Predictions of a model fitted to DFT for real and hypothetical materials (not calculations)

compound  symmetry  case  method  remark  result
Ag2SnHfS4  I-4  -  ML-QSGW  -  predicted E_gap 2.82 eV
1T-TaSe2 contact to ML ZrNCl  -  -  ML-r2SCAN+rVV10  -  ideal work of separation (unrelaxed) 0.24 J m-2
MnPd6In  P4/mmm  (111) surface  ML-r2SCAN meta-GGA  -  work function Φ 4.52 eV
TiC(100)/CdAs2(110)  -  -  ML-r2SCAN+rVV10  this method failed a lab check  W_sep 0.88 J m-2
Y4CuPSe2  P2/m  (10-1) facet  ML-DFT (PBEsol)  -  surface energy per unit area 0.77 J m-2
Ni3GeSe2S2  C2  (010) facet  ML-r2SCAN+rVV10  -  surface energy per unit area 0.65 J m-2
InW3Te3  P6_3/m  -  ML-r2SCAN+rVV10  without LO-TO splitting  highest-frequency Γ mode without LO–TO splitting 247 cm^-1
Fr2LiCeBr6  C2  -  ML-HSE06 hybrid DFT  -  predicted E_gap 4.56 eV
In0.25Ga0.75As0.6875Sb0.3125/Al0.3125Ga0.6875P0.125Sb0.875 heterojunction, strained to InP (001)  -  -  ML-HSE06 + SOC  this method failed a lab check  barrier height for holes going from In0.25Ga0.75As0.6875Sb0.3125 to Al0.3125Ga0.6875P0.125Sb0.875 -0.25 eV
Na4CaPu3O12  Im-3m  -  ML-r2SCAN meta-GGA  -  average electron effective mass 2.64 m_0
Ba4Zn2Ga  R-3m  -  ML-r2SCAN meta-GGA  -  average linear thermal expansion coefficient at 300 K 21.1 ppm/°C
Bi14O16(SeO4)5  C2  N on O's site  ML-HSE06 hybrid DFT  further charges may be stable  (1+/0) defect level above the top of the valence band 0.93 eV
amorphous Y18Sb6Se47Te29  -  -  ML-r2SCAN+D3  a learned potential made the glass  predicted electronic gap not counting tail states 1.37 eV
SrH2At2  C2/m  -  ML-r2SCAN+rVV10  -  E_form -0.99 eV per atom
KNbO3/BiInO3 heterojunction, strained to BaZr0.75Ti0.25O3 (001)  -  -  an ML model of a dielectric-dependent hybrid + SOC  this method failed a lab check  barrier height for electrons going from KNbO3 to BiInO3 1.12 eV
Sr2CrO6  C2/c  (100) facet, from the bulk band edges  ML-HSE06 hybrid DFT  -  ionisation energy 6.84 eV
Th2ScVCN3  P-42m  -  ML-r2SCAN meta-GGA  -  bulk elastic modulus 184 GPa
Mg2Sn3O8  P4_332  (110) facet, from the bulk band edges  ML-r2SCAN meta-GGA  -  ionisation energy 7.72 eV
Ag2Se  I4_132  silver–selenium anti-site defect pair, charge: 0  ML-r2SCAN+rVV10  -  close anti-site pair energy 2.26 eV
Y2Ir4CuAs3  P-4m2  -  ML-r2SCAN meta-GGA  -  predicted E_gap 0.00 eV
graphite contact to ML SnSe  -  -  ML-r2SCAN+rVV10  -  ideal work of separation (unrelaxed) 0.35 J m-2
K2S2  P-62m  -  ML-r2SCAN+rVV10  -  predicted E_gap 1.83 eV
La2Ni4SnAs3  P-4m2  -  ML-r2SCAN meta-GGA  -  ħω_p 3.67 eV
MgAlIr  Pnma  -  ML-r2SCAN meta-GGA  -  predicted E_gap 0.00 eV
Gd6CuAu  Pm-3  (100) facet  ML-r2SCAN meta-GGA  -  work function Φ 3.06 eV
Fe  Im-3m  Hf in dilute solid solution  ML-r2SCAN meta-GGA  -  ΔH_sol (elemental solute reference) 0.30 eV
Be4B in contact with 3C-SiC(100)  -  -  ML-r2SCAN with HSE06 band edges  this method failed a lab check  ΦBn 0.20 eV
AuPd2Al  P63/mmc  -  ML-r2SCAN meta-GGA  -  E_form -0.55 eV per atom
a-Y0.6Sm0.4O1.5/GaN heterojunction  -  -  ML-r2SCAN with hybrid band edges  a learned potential made the glass; this method failed a lab check; 4f levels left out  barrier height for electrons going from GaN to Y0.6Sm0.4O1.5 1.31 eV
AuAlSe2  C2  Se_Al, at the chemical potential limit most favorable to the defect  ML-r2SCAN with HSE06 band edges  further charges may be stable  ΔHf (EF = E_VBM + Eg/2) 1.84 eV
As(0001) contact to ML GaS  -  -  ML-r2SCAN+rVV10 with HSE06 band edges  this method failed a lab check  ΦBn 0.76 eV
MgPd(110)/Cu2ZnGeTe4(001)  -  -  ML-r2SCAN+rVV10  this method failed a lab check  W_sep 1.49 J m-2